Neural-network predictions for real and hypothetical materials (not first-principles results).

- TaAs(001) (I41md)/SiC2N4(111) (Pn-3m) stack: ML-r²SCAN+rVV10 (remark: this method failed a lab check) interfacial work of separation 2.3 J m⁻²